Values estimated by a neural network for possibly hypothetical materials (not calculations)

Mg₈Ta₂ZnTe₁₀S₄ in C2 by ML-r²SCAN+rVV10 → electron effective mass 1.24 m₀
Mn₂SbCr₃S₈ in R3̄m by ML-r2SCAN → electron effective mass 0.72 m₀
Sr₂TeI₂ in P3̄m1 by ML-r²SCAN+rVV10 → electron effective mass 0.56 m₀
phosphorus pentoxide (P₂O₅) in P4₁2₁2 by ML-r2SCAN → electron effective mass 0.55 m₀